Surrogate-model predictions

hexagonal La2O3, C-Co pair (C_O–Co_i) by ML-HSE06 -> binding energy (positive if they attract) (C_O(-2) + Co_i(-1) → C_O–Co_i(-3)) 0.45 eV
monoclinic HfO2 in P2_1/c, C-Mo pair (C_O–Mo_Hf) by surrogate HSE06 -> binding energy (positive if they attract) (C_O(+4) + Mo_Hf(+2) → C_O–Mo_Hf(+6)) -1.07 eV
baddeleyite (ZrO2), Zn-O pair (Zn_Zr–O_i) by estimated HSE06 -> binding energy (positive if they attract) (Zn_Zr(-2) + O_i(0) → Zn_Zr–O_i(-2)) 0.47 eV
ZrHfO4 in Pc, Na-Ti pair (Na_Hf–Ti_Hf), an ordered alloy by surrogate HSE06 -> binding energy (positive if they attract) (between neutral defects) 0.48 eV
Si2N2O in Cmc2_1, B-Sn pair (B_Si–Sn_Si) by ML-predicted HSE06 -> binding energy (positive if they attract) (Fermi level at the conduction band's bottom) -0.72 eV
α-Al2O3 in R-3c, Ta-Cu pair (Ta_Al–Cu_i) by ML-estimated HSE06 -> binding energy (positive if they attract) (Ta_Al(+2) + Cu_i(+1) → Ta_Al–Cu_i(+3)) -0.43 eV
indium gallium zinc oxide (InGaZnO4) in P2/m, boron atom occupying a zinc lattice site next to the cobalt interstitial, modeled as an ordered alloy by ML-HSE06 (remark: shallow levels aren't counted) -> transition level above valence band (+4/+3) 0.2 eV
rutile SnO2 in P42/mnm, Si on Sn's site next to a vacancy of Sn by ML-HSE06 -> binding energy (positive if they attract) (Si_Sn(0) + v_Sn(0) → Si_Sn–v_Sn(0)) 1.09 eV
zinc-blende InP in F-43m, Al on In's site next to F on P's site by ML-predicted HSE06 (remark: shallow levels aren't counted) -> transition level above valence band (+2/0) 0.94 eV
monoclinic Ga2O3, Al-N pair (Al_Ga–N_O) by ML-predicted HSE06 -> binding energy (positive if they attract) (between neutral defects) -0.21 eV
wurtzite ZnO in P63mc, C on O's site next to interstitial Mn by estimated HSE06 -> binding energy (positive if they attract) (between neutral defects) 1.96 eV
bixbyite In2O3 in Ia-3, Cu-F pair (Cu_In–F_i) by estimated HSE06 -> binding energy (positive if they attract) (between neutral defects) 0.56 eV
3C-SiC, O-Cr pair (O_Si–Cr_i) by ML-estimated HSE06 -> binding energy (positive if they attract) (Fermi level at the valence band's top) -0.27 eV
Ir in Fm-3m, Bi migration by the vacancy mechanism, fcc, on Ir's site, paired with a vacancy of Ir by ML-estimated r²SCAN -> migration barrier 2.71 eV
Si, Al-Mn pair (Al_Si–Mn_i) by ML-predicted HSE06 -> binding energy (positive if they attract) (Fermi level at the valence band's top) 1.2 eV
GaN, F-vacancy pair (F_N–V_N) by estimated HSE06 -> binding energy (positive if they attract) (Fermi level at the conduction band's bottom) 0.88 eV
beta-Si3N4, Ag-vacancy pair (Ag_Si–V_Si) by surrogate HSE06 -> binding energy (positive if they attract) (Fermi level at the valence band's top) 2.74 eV
2H-WS2 in P6_3/mmc, Te-vacancy pair (Te_S–V_S) by ML-HSE06 (remark: shallow levels aren't counted) -> transition level above valence band (0/-1) 1 eV
h-BN in P63/mmc, Al on B's site next to interstitial Na by estimated HSE06 -> binding energy (positive if they attract) (between neutral defects) 1.61 eV
AlN, Fe-Mn pair (Fe_Al–Mn_Al) by ML-predicted HSE06 -> binding energy (positive if they attract) (between neutral defects) 0.23 eV
Y2O3 in Ia-3, V_O-mediated Se_O diffusion, bixbyite, q=+2 by estimated r²SCAN -> migration barrier 1.92 eV
HfSiO4 in I4_1/amd, migration of the Ar interstitial, zircon-type, q=-2 by surrogate r²SCAN -> migration barrier 0.58 eV
alpha-SnO, F-Zn pair (F_O–Zn_Sn) by ML-HSE06 -> binding energy (positive if they attract) (F_O(+1) + Zn_Sn(0) → F_O–Zn_Sn(+1)) 0.18 eV
rutile (TiO2), Ba-Fe pair (Ba_Ti–Fe_Ti) by surrogate HSE06 (remark: shallow levels aren't counted) -> transition level above valence band (+1/0) 0.58 eV
2H-WSe2 in P6_3/mmc, K-vacancy pair (K_W–V_Se) by estimated HSE06 -> binding energy (positive if they attract) (between neutral defects) 1.86 eV
wurtzite BeO, La-Na pair (La_Be–Na_i) by ML-predicted HSE06 -> binding energy (positive if they attract) (La_Be(+1) + Na_i(+1) → La_Be–Na_i(+2)) -0.49 eV
zinc-blende GaAs in F-43m, P on As's site next to interstitial H by ML-estimated HSE06 -> binding energy (positive if they attract) (P_As(0) + H_i(-1) → P_As–H_i(-1)) 0.38 eV
YF3 in Pnma, Cu migration by the interstitial mechanism, orthorhombic, charge +2 by surrogate r²SCAN -> migration barrier 1.65 eV
ZrSiO4 in I4_1/amd, migration of the Hf interstitial, zircon-type, q=+4 by estimated HSE06 -> migration barrier 1.14 eV
Ge, Ga-Fe pair (Ga_Ge–Fe_i) by ML-predicted HSE06 -> binding energy (positive if they attract) (Ga_Ge(-1) + Fe_i(+1) → Ga_Ge–Fe_i(0)) 0.47 eV
alpha-quartz SiO2 in P3_221, Mg-Fe pair (Mg_Si–Fe_i) by ML-estimated HSE06 (remark: shallow levels aren't counted) -> transition level above valence band (-1/-2) 6.92 eV
rhombohedral AlLaO3 in R-3c, Ti-vacancy pair (Ti_Al–V_La) by ML-estimated HSE06 -> binding energy (positive if they attract) (Ti_Al(0) + v_La(-3) → Ti_Al–v_La(-3)) 0.07 eV